- a-Fe–W–N (70 at.% Fe, 12 at.% W and 18 at.% N): ML-DFT (r2SCAN) (remark: a learned potential made the glass) average distance between bonded atoms 2.541 angstrom
- amorphous W80Ca20 oxide: ML-r2SCAN+rVV10 (remark: a learned potential made the glass) average distance between bonded atoms 1.977 angstrom